# Approximate values from a learned model (not simulated directly)

When non-crystalline YTaOx (Y:Ta = 67:33) is calculated with ML-r²SCAN+rVV10 (remark: a learned potential made the glass), the ρ is 6.4 g/cm^3.
When TiRaSe (space group C2/m) is calculated with ML-r²SCAN+rVV10, the shear modulus G is 17 GPa.
When the (3 1 0) SbSe2 surface (space group C2/m) (from the bulk band edges) is calculated with ML-HSE06, the VBM depth below vacuum is 5.4 eV.
When the β-Al1.5In0.25Ga0.25O3–β-Al0.75In0.5Ga0.75O3 heterointerface, coherently strained to (010)-oriented β-Al0.75In0.5Ga0.75O3 is calculated with an ML model of a dielectric-dependent hybrid + SOC (remark: this method failed a lab check), the Ec(β-Al0.75In0.5Ga0.75O3) - Ec(β-Al1.5In0.25Ga0.25O3) is -0.9 eV.
We ran an ML model of a dielectric-dependent hybrid + SOC on the K0.5Na0.5NbO3–LaGaO3 heterointerface, coherently strained to (001)-oriented KSbO3 (remark: this method failed a lab check) and found that its Ev(K0.5Na0.5NbO3) - Ev(LaGaO3) is 0.1 eV.
We ran ML-r2SCAN on the (0 0 1) Zr4NpN4 surface (space group I4/m) and found that its E_vac − EF is 2.6 eV.
We ran ML-r2SCAN on Sc5Al3 (space group I4/mmm) and found that its estimated band gap Eg is 0.0 eV.
When the (0 1 0) NiCoSnO5 surface (space group Pna2_1) (from the bulk band edges) is calculated with ML-r²SCAN+U, the VBM depth below vacuum is 6.9 eV.
When a Nb3Rh contact on c-BN (110) is calculated with ML-r²SCAN with HSE06 band edges (remark: this method failed a lab check), the Schottky barrier Φn is 2.9 eV.
We ran an ML model of the study of adsorption in HSE06+D4 (starting from r²SCAN+rVV10's structures) on the (2 1 0) HgCd3Te4 surface (space group P-43m) and found that its HSE06-D4 Ead of S is 0.4 eV.
We ran ML-r²SCAN on a learned potential's paths on Mo diffusing interstitially in Mo3Si2 (space group P4/mbm) (path: the easiest) and found that its activation energy for migration is 0.5 eV.
When CoAl(110) on ZrN(001) (rock salt structure) is calculated with ML-r²SCAN+rVV10 (remark: this method failed a lab check), the work of separation (WoS) is 2.7 J m⁻².
When the (0 1 0) Gd2Co3Ge5 surface (space group C2/c) is calculated with ML-PBEsol, the γ_surf is 1.3 J m⁻².
When non-crystalline Ge–As–Te (22 at.% Ge, 27 at.% As and 51 at.% Te) is calculated with ML-r²SCAN+D3 (remark: a learned potential made the glass), the estimated bandgap without tail states is 1.0 eV.
We ran ML-r2SCAN on SrSc2Re2Sb (space group Cmcm) and found that its compression modulus is 85 GPa.
When the (3 1 0) La2TaVN5 surface (space group Cmc2_1) is calculated with ML-r2SCAN, the E_vac − EF is 2.7 eV.